Calculated results with some random noise added

1. low quartz (SiO2), carbon at the oxygen position adjacent to fluorine at the oxygen position: approximate hybrid DFT (HSE06) (remark: C_O–F_O(+1) has rearranged away from the named sites) pairing energy (positive means attraction) for C_O⁰ + F_O⁺ -> (C_O–F_O)⁺ 0.76 eV
2. monoclinic HfO2, indium diffusing interstitially, q=+3: approximate DFT (r2SCAN) energy barrier for migration within the (-1 0 2) plane 2.97 eV
3. Si-I, substitutional bismuth impurity adjacent to a substitutional selenium impurity: approximate hybrid DFT (HSE06) pairing energy (positive means attraction) for p-type limit, E_F = E_v -0.24 eV
4. 2H-AlN, oxygen at the nitrogen position adjacent to zirconium at the aluminum position: approximate hybrid DFT (HSE06) pairing energy (positive means attraction) for O_N⁺ + Zr_Al⁺ -> (O_N–Zr_Al)²⁺ -0.53 eV
5. ordered Hf0.5Zr0.5O2 (No. 7), fluorine at the oxygen position adjacent to a native oxygen interstitial, alloy with ordered site occupancy: approximate hybrid DFT (HSE06) (remark: the host may rearrange around F_O–O_i(0)) pairing energy (positive means attraction) for neutral defects 2.93 eV
6. α-Al2O3 (R-3c), Cl on O's site next to La on Al's site: approximate hybrid DFT (HSE06) (remark: Cl_O–La_Al(-1) has rearranged away from the named sites; the host may rearrange around Cl_O–La_Al(-1)) (+/-) level relative to the valence band maximum 8.07 eV
7. 4H-SiC, magnesium at the silicon position: approximate hybrid DFT (HSE06) (-/2-) level relative to the valence band maximum 1.05 eV